Surrogate-model predictions

| Compound | Space group | Case | Theory | Remark | Result |
|---|---|---|---|---|---|
| ferroelectric orthorhombic HfO2 | - | indium–iron defect pair (In_Hf–Fe_i) | ML-DFT-HSE06 | shallow levels aren't counted | ε(0/-) − E_v 3.86 eV |
| alpha-Al2O3 | - | tin–nitrogen defect pair (Sn_Al–N_i) | ML-DFT-HSE06 | shallow levels aren't counted | ε(3+/2+) − E_v 0.99 eV |
| 4H-SiC | P63mc | S on C's site next to interstitial Co | ML-DFT-HSE06 | shallow levels aren't counted | ε(3+/2+) − E_v 1.33 eV |
| α-quartz SiO2 | No. 154 | cadmium–yttrium defect pair (Cd_Si–Y_Si) | ML-DFT-HSE06 | shallow levels aren't counted | ε(0/-) − E_v 2.29 eV |
| wurtzite AlN | P63mc | Be on Al's site next to Sc on Al's site | estimated DFT-HSE06 | shallow levels aren't counted | ε(0/-) − E_v 1.04 eV |